Machine-learning estimates, not calculations

compound & method & work per unit area to separate the interface into two free surfaces [J/m²] \\
\hline
α-Ta(110) on a hexagonal Ru₇B₃(10-10) substrate & ML-predicted r2SCAN+rVV10 & 5.61 \\